None of the values below was calculated or measured; each is a machine-learned estimate of what the named method would yield. Some random noise has been added.

Our estimated r2SCAN estimate of the interface segregation energy (lowest-energy interface site minus semiconductor bulk site) for interstitial Na at the SiGe(110) face beneath a layer of trivanadium silicide (remark: an idealized interface) is -1.6 eV.
The segregation energy per atom (most stable interface position minus a position inside the semiconductor) that estimated r2SCAN assigns to one B atom in an interstitial position located at the silicon(100)/Mo3Ge boundary (remark: an idealized interface) is about -4.2 eV.
We report the estimated r2SCAN segregation energy (best interface site versus semiconductor bulk, negative values favour pile-up) for an interstitial F atom at the interface between HfGe and silicon(100) (remark: an idealized interface) as -2.7 eV.
What does estimated r2SCAN give for the segregation energy (best interface site versus semiconductor bulk, negative values favour pile-up) of an interface between YNi and germanium(110) containing substitutional Se (remark: an idealized interface)? -3.56 eV.
Within estimated r2SCAN, the segregation energy per atom (most stable interface position minus a position inside the semiconductor) for one Ga atom in place of a host Ge atom where sodium meets germanium(111) (remark: an idealized interface) comes to 0.03 eV.
The estimated r2SCAN number for the interface segregation energy of Ga on a host lattice site at the interface that silicon(100) forms with iridium (fcc) (remark: an idealized interface) is about -0.9 eV.
Evaluating the interface segregation energy for a single Cu interstitial at the tantalum digermanide/silicon(100) interface (remark: an idealized interface) with estimated r2SCAN gives -1.55 eV.
The estimated r2SCAN value of the interface segregation energy for substitutional Al at the buried interface of erbium-covered SiGe(100) (remark: an idealized interface) is about -0.4 eV.
The estimated r2SCAN number for the segregation energy of the In_Si substitutional defect at the buried interface of platinum-covered silicon(111) (remark: an idealized interface) is -2.3 eV.
Question: For an interface between amorphous Al0.6Hf0.4O1.7 and SiGe(100) containing Mg at a site normally held by Si (remark: an idealized interface; a learned potential made the glass), what is the segregation energy (dopant energy at the best interface site minus that inside the semiconductor) in estimated r2SCAN? Answer: about -1.60 eV.
In estimated r2SCAN, the solute segregation energy (energy with the dopant at its preferred interface site less that with it in the semiconductor) associated with the Ga_Si substitutional defect at the interface that silicon(100) forms with europium (bcc) (remark: an idealized interface) is -1.2 eV.
The segregation energy (energy change on moving the dopant from inside the semiconductor to its most stable interface site) that estimated r2SCAN assigns to a single Au interstitial at the interface that silicon(110) forms with zirconium disilicide (remark: an idealized interface) is -2.6 eV.
In this work, the segregation energy (dopant energy at the best interface site minus that inside the semiconductor) for C substituting for Si at the interface that silicon(110) forms with ScGa3 (relaxed from COD 1523115) (remark: an idealized interface) at the estimated r2SCAN level is -1.0 eV.
